Approximate values: calculated results with some random noise added.

Modelling Cl on Se's site next to In on Zn's site in zinc-blende ZnSe (F-43m) with approximate hybrid DFT (HSE06), one finds that the association energy (> 0 is attractive) for neutral defects is 0.6 eV.
Approximate hybrid DFT (HSE06) puts the charge-state transition level (1+/2+) under the CBM for a vacancy on the O sublattice paired with N at the O position in tetragonal germanium dioxide at about 2.51 eV.
The conduction band lineup (La$_2$O$_2$Te measured from La$_2$O$_2$Se) for I4/mmm La2O2Te(102) on P-3m1 La2O2Se(01-11), according to approximate r²SCAN+rVV10 with HSE06 band edges, is about -0.43 eV.
Note on Cl at the O position paired with Cl at the O position in zincite (zinc oxide): association energy (> 0 is attractive) for Cl$_{O}^{1+}$ + Cl$_{O}^{1+}$ ⇌ (Cl$_{O}$-Cl$_{O}$)$^{2+}$ with approximate DFT (r2SCAN) is about -0.89 eV.
We consider a vacancy on the O sublattice paired with C at the O position in alpha-alumina, for which the approximate hybrid DFT (HSE06) charge-state transition level (1-/0) referenced to the VBM is 5.05 eV.
At the approximate DFT (r2SCAN) level, the E$_{mig}$ for 3D diffusion for Mo interstitial migration in cuprite cuprous oxide (+2 charge state) (remark: The search reached its limit of time before it had tried every likely hop, so a lower path is likelier than usual) is 1.5 eV.
Estimated charge-state transition level (1-/1+) under the CBM for H at an interstitial site in hexagonal boron nitride (approximate hybrid DFT (HSE06)): about 2.10 eV.
The approximate hybrid DFT (HSE06) number for the migration energy for two-dimensional diffusion in the (0 0 1) plane of N migration by the interstitial mechanism in MoS2 (P63/mmc, bulk 2H, charge -1) is about 2.66 eV.
For a Σ5(310) Mo GB with C_Mo at the compressed site, the segregation energy normalised per defect at the approximate r²SCAN (Ansatz, on a learned potential's structure, mesh ang: 32) level of theory is -2.13 eV.
Estimated E$_{seg}$,min for Mg in Ni at 600 K (approximate DFT (r2SCAN)): about -0.97 eV.
In this work, the interfacial segregation energy relative to bulk GaAs for S_As at the Al$_{0.5}$Ga$_{0.5}$As/GaAs(001) interface (1.56×10¹⁴ per cm²) at the approximate DFT (r2SCAN) level is -0.1 eV.
Modelling O at the N position paired with Ge at the Al position in wurtzite aluminum nitride with approximate PBE0, one finds that the charge-state transition level (2-/0) referenced to the VBM is about 5.60 eV.
The entry for the MoSi$_2$(110)/1L α-In$_2$Se$_3$ (octahedral In down) junction records the approximate r²SCAN+rVV10 unrelaxed W$_{sep}$ as about 0.75 J m-2.
Note that the approximate HSE06 + SOC impurity segregation energy from the bulk for the B-doped a-Ti$_{0.50}$Si$_{0.50}$/Si contact (wide sample 6, dopant on Si site 1 in the film, next to 3 Ti + 3 Si) is 0.22 eV.
